Approximate values from a learned model (not simulated directly)

When Zn0.625Mg0.375S0.875Te0.125/SiGe (Ge fraction 0.90625), strained to Si0.25Ge0.75 (110) is calculated with ML-HSE06+SOC (remark: this method failed a lab check), the hole barrier from the first layer into the second is -1.9 eV. We ran ML-r²SCAN on B1 Li1 O2 (space group Cc, monoclinic) and found that its electronic permittivity is 2.7. We ran ML-r²SCAN+rVV10 with HSE06 band edges on Cu2SnS3(010) (Cc) with a MoB(001) (I41/amd) overlayer (remark: this method failed a lab check) and found that its electron barrier is -0.2 eV. We ran ML-HSE06 on a learned potential's paths on diffusion of interstitial ruthenium in Ge1 Ru1 S4 Sn2 (space group P1, triclinic) (ion charge: 2, path: the easiest) and found that its migration barrier is 1.1 eV. We ran ML-r²SCAN on the Ir impurity in Au at T = 650 K and found that its free energy of segregation to grain boundaries is -0.1 eV. We ran ML-r²SCAN on La4Y6Pd5 (space group C2/m) and found that its plasma frequency is 2.0 eV. When Au1 Br4 Rb5 (space group I4/mmm, tetragonal) is calculated with ML-r²SCAN+rVV10, the hole mass is 1.2 m_e. When Ca1 Sb3 Sc2 (space group Cccm, orthorhombic) is calculated with ML-r²SCAN+rVV10, the bulk modulus is 57 GPa. We ran ML-r²SCAN with HSE06 band edges on the YB12/InGaAs2(110) contact (remark: this method failed a lab check) and found that its electron barrier is -0.2 eV. We ran ML-r²SCAN+rVV10 with HSE06 band edges on LaOBr(001) with a Ti(0001) overlayer and found that its electron barrier is 1.1 eV. We ran ML-r²SCAN+rVV10 on a-Si0.51La0.4Ba0.09O1.42N0.194 (remark: a learned potential made the glass) and found that its formation energy is -3.1 eV/atom. We ran ML-r²SCAN with HSE06's shift on a-Ge38Sb10Se52 (remark: a learned potential made the glass; this method failed a lab check) and found that its estimated Tauc gap is 0.9 eV. When MnZn3Cd3Hg9Te16 (space group P-43m) is calculated with ML-r²SCAN+rVV10, the shear modulus is 14 GPa. We ran ML-r²SCAN+rVV10 on a ZrSe3(001) (P21/m)/LuRh2(111) (Fd-3m) junction (remark: this method failed a lab check) and found that its work of separation is 2.4 J/m². We ran ML-r²SCAN on the Co–Sc antisite pair in Co1 Sc3 (space group Cmcm, orthorhombic) (charge: 0) and found that its energy to exchange two nearby atoms is 2.2 eV. When La4VBiTe2S3 (space group Imma) is calculated with ML-r²SCAN+rVV10, the estimated band gap is 0.0 eV. When InAlP (In fraction 0.5625)/Si0.46875Ge0.40625Sn0.125, strained to Si0.03125Ge0.96875 (001) is calculated with ML-HSE06+SOC (remark: this method failed a lab check), the electron barrier from the first layer into the second is -0.2 eV. When a film of HfZrO4(001) (P21) [ferroelectric hafnia (100)] on SiC(110) (F-43m) is calculated with ML-r²SCAN+rVV10 with HSE06 band edges, the valence offset (film less substrate) is -2.5 eV. When palladium vacancy diffusion in K2 Pd1 Se1 (space group Cmcm, orthorhombic) (ion charge: 1, path: the easiest) is calculated with ML-HSE06 on a learned potential's paths, the migration barrier is 1.2 eV. We ran ML-r²SCAN+U on the (100) surface of NaSr2TiO6 (space group C2/c) and found that its surface energy is 0.6 J/m². When In8 O3 Sc7 (0001) (space group P-3m1, trigonal) is calculated with ML-r²SCAN, the surface energy is 0.6 J/m². When Cu4 La2 Sn4 Sr1 (space group Ima2, orthorhombic) is calculated with ML-PBEsol, the bulk modulus is 73 GPa. We ran ML-r²SCAN on the (0001) surface of InSb3O6(PO4)2 (space group R-3m) and found that its ionization energy is 7.9 eV. We ran ML-r²SCAN+rVV10 on Be1 Mn9 S12 V2 (space group Pnma, orthorhombic) and found that its estimated band gap is 0.9 eV.